{"formula": "NbB2 (11-20)/triclinic HfZrO4 (101) [baddeleyite (-101)]", "xc": "ML-r²SCAN+rVV10", "remark": "this method failed a lab check", "work per unit area to separate the interface into two free surfaces [J/m²]": 2.00}
{"formula": "MgCl2 (0001)/CaMoO4 (112)", "xc": "ML-r²SCAN+rVV10", "remark": "this method failed a lab check", "work per unit area to separate the interface into two free surfaces [J/m²]": 0.26}
{"formula": "P63/mmc ZrNi3(10-10) on Fm-3m Co2MnAl(110), fit 2", "xc": "ML-r²SCAN+rVV10", "remark": "this method failed a lab check", "work per unit area to separate the interface into two free surfaces [J/m²]": 4.45}
{"formula": "I4/mmm Bi2O2Se(101) on P63mc ZnO(11-20)", "xc": "ML-r²SCAN+rVV10", "remark": "this method failed a lab check", "work per unit area to separate the interface into two free surfaces [J/m²]": 0.83}
{"formula": "Fd-3m LaPt2(100) on P63mc BeO(10-10)", "xc": "ML-r²SCAN+rVV10", "remark": "this method failed a lab check", "work per unit area to separate the interface into two free surfaces [J/m²]": 1.24}
{"formula": "TeO2 (110)/As2Se3 (010)", "xc": "ML-r²SCAN+rVV10", "remark": "this method failed a lab check", "work per unit area to separate the interface into two free surfaces [J/m²]": 0.30}
{"formula": "Li (100)/TiAl (101)", "xc": "ML-r²SCAN+rVV10", "remark": "this method failed a lab check", "work per unit area to separate the interface into two free surfaces [J/m²]": 1.67}
{"formula": "R-3m Bi(0001) on Im-3m Fe(110)", "xc": "ML-r²SCAN+rVV10", "remark": "this method failed a lab check", "work per unit area to separate the interface into two free surfaces [J/m²]": 1.63}
{"formula": "Rb2PtC2 (11-20)/cubic PbTiO3 (110)", "xc": "ML-r²SCAN+rVV10", "remark": "this method failed a lab check", "work per unit area to separate the interface into two free surfaces [J/m²]": 0.87}
{"formula": "CrO2 (101)/RbSmS2 (10-14)", "xc": "ML-r²SCAN+rVV10", "remark": "this method failed a lab check", "work per unit area to separate the interface into two free surfaces [J/m²]": 0.90}
{"formula": "YCu5 (10-10)/ThNi2 (10-10)", "xc": "ML-r²SCAN+rVV10", "remark": "this method failed a lab check", "work per unit area to separate the interface into two free surfaces [J/m²]": 3.89}
{"formula": "NaCl (100)/YSF (0001)", "xc": "ML-r²SCAN+rVV10", "remark": "this method failed a lab check", "work per unit area to separate the interface into two free surfaces [J/m²]": 0.49}